Machine-learning estimates, not calculations

ML-estimated HSE predicts that the complex formed by a N interstitial defect and Cl at the O position in bixbyite In2O3 in Ia-3, No. 206 (remark: shallow levels aren't counted) has a transition level above valence band (+3/+2) of 0.76 eV.

ML-estimated HSE gives the complex formed by a N-site vacancy and Nb at the Al position in wurtzite AlN (remark: shallow levels aren't counted) a transition level above valence band (+2/+1) of 2.55 eV.

surrogate HSE predicts that Mg on In's site next to interstitial vanadium (V, which isn't a vacancy) in CuAu-I ordered InGaAs2 in P-4m2 (an ordered alloy) (remark: shallow levels aren't counted) has a transition level above valence band (+2/+1) of 0.32 eV.

ML-estimated HSE predicts that the complex formed by a vanadium interstitial defect and a H interstitial defect in corundum (Al2O3) (remark: shallow levels aren't counted) has a transition level above valence band (+4/+3) of 1.91 eV.